Estimates from a network trained on simulations for real and hypothetical materials (not calculations):

ML-r²SCAN+U predicts that RhP$_2$O$_6$ [P-31m] has a hole effective mass along the c axis of 3 mₑ.
ML-r²SCAN+rVV10 and r²SCAN gives Y$_4$Sm$_2$Se$_9$ [Fdd2] an I$_{IR}$ of the strongest band of 797 km/mol.
ML-r²SCAN+U shifted to the HSE06 gap predicts that Rb2ZnCoF6 [Fm-3m] has an absorption coefficient at 589 nm from direct transitions of 0 per μm.
ML-r²SCAN+rVV10 gives Ga$_{17}$H$_{16}$N$_4$Se [P4/mnc] an energy difference between the first and second conduction bands of 0.1 eV.